1. CaAuTmNi (space group Amm2, #38): ML-r²SCAN plasmonic quality −ε1/ε2 at 633 nm 0.35
2. Ca$_{6}$PdAg (space group I4/mmm, #139): ML-r²SCAN plasmonic quality −ε1/ε2 at 633 nm 2.01
3. Pt$_{2}$AgSn (space group P4/mmm, #123): ML-r²SCAN plasmonic quality −ε1/ε2 at 633 nm 0.12
4. BaCr3Zn (space group P21/m): ML-r²SCAN plasmonic quality −ε1/ε2 at 633 nm 0.03
5. DyMg$_{5}$Ag$_{6}$ (space group P2/m, #10): ML-r²SCAN plasmonic quality −ε1/ε2 at 633 nm 1.17
6. In$_{2}$Fe$_{5}$Ni$_{5}$Bi$_{2}$ (space group P1, #1): ML-r²SCAN plasmonic quality −ε1/ε2 at 633 nm 0.17
7. La$_{2}$Rh$_{3}$AgSb$_{4}$ (space group P$\bar{4}$m2, #115): ML-r²SCAN plasmonic quality −ε1/ε2 at 633 nm 0.00
8. Ag$_{5}$ZnGa$_{2}$ (space group Immm, #71): ML-r²SCAN plasmonic quality −ε1/ε2 at 633 nm 1.27
9. VIr9Cu2 (space group P4/mmm): ML-r²SCAN plasmonic quality −ε1/ε2 at 633 nm 0.54
10. Rh5Fe4Zn (space group P4/mmm): ML-r²SCAN plasmonic quality −ε1/ε2 at 633 nm 0.00
11. Sc$_{3}$Pd$_{2}$Be (space group P4/mmm, #123): ML-r²SCAN plasmonic quality −ε1/ε2 at 633 nm 0.52
12. Na$_{6}$Zn$_{8}$In$_{3}$CuPt$_{5}$ (space group P2/m, #10): ML-r²SCAN plasmonic quality −ε1/ε2 at 633 nm 0.93
13. Hf$_{2}$RuIr (space group Cmcm, #63): ML-r²SCAN plasmonic quality −ε1/ε2 at 633 nm 0.00
14. MnCoPtGe (space group P6$_{3}$mc, #186): ML-r²SCAN plasmonic quality −ε1/ε2 at 633 nm 0.01
15. Sc$_{3}$Ru$_{4}$Sn (space group R$\bar{3}$m, #166): ML-r²SCAN plasmonic quality −ε1/ε2 at 633 nm 0.00
16. Cu2SbTe (space group Amm2): ML-r²SCAN plasmonic quality −ε1/ε2 at 633 nm 0.96
17. Pd$_{2}$TiAl (space group P4/mmm, #123): ML-r²SCAN plasmonic quality −ε1/ε2 at 633 nm 0.26
18. CaSc$_{2}$Al$_{10}$ (space group Cmcm, #63): ML-r²SCAN plasmonic quality −ε1/ε2 at 633 nm 0.24
19. Ta$_{12}$Nb$_{17}$ReIrW$_{6}$ (space group P1, #1): ML-r²SCAN plasmonic quality −ε1/ε2 at 633 nm 0.14
20. Y$_{3}$IrGa (space group Pmmn, #59): ML-r²SCAN plasmonic quality −ε1/ε2 at 633 nm 0.10
21. Hf$_{3}$Pd$_{2}$Zn$_{4}$ (space group C2/m, #12): ML-r²SCAN plasmonic quality −ε1/ε2 at 633 nm 0.15
22. La$_{3}$AgSi$_{2}$ (space group Pnma, #62): ML-r²SCAN plasmonic quality −ε1/ε2 at 633 nm 0.00
23. Sr$_{2}$NiPd$_{3}$Sb$_{4}$ (space group P$\bar{4}$m2, #115): ML-r²SCAN plasmonic quality −ε1/ε2 at 633 nm 0.59
24. VRu$_{2}$ (space group C2/m, #12): ML-r²SCAN plasmonic quality −ε1/ε2 at 633 nm 0.03
25. MoNi2Pt2 (space group P4mm): ML-r²SCAN plasmonic quality −ε1/ε2 at 633 nm 0.33
26. Ca2LaCu2Al7 (space group R-3m): ML-r²SCAN plasmonic quality −ε1/ε2 at 633 nm 0.18
27. Sr2Pd4ZnSn3 (space group P-4m2): ML-r²SCAN plasmonic quality −ε1/ε2 at 633 nm 0.99
28. CaAu$_{3}$Ga (space group P6$_{3}$/mmc, #194): ML-r²SCAN plasmonic quality −ε1/ε2 at 633 nm 0.71
29. Fe$_{8}$Al (space group I4/mmm, #139): ML-r²SCAN plasmonic quality −ε1/ε2 at 633 nm 0.21
30. ZrPd$_{2}$Al$_{3}$ (space group P6/mmm, #191): ML-r²SCAN plasmonic quality −ε1/ε2 at 633 nm 0.06
31. LaPtGa$_{2}$Al (space group Imm2, #44): ML-r²SCAN plasmonic quality −ε1/ε2 at 633 nm 0.20
32. Ca$_{3}$LaNi$_{2}$ (space group Pmc2$_{1}$, #26): ML-r²SCAN plasmonic quality −ε1/ε2 at 633 nm 0.29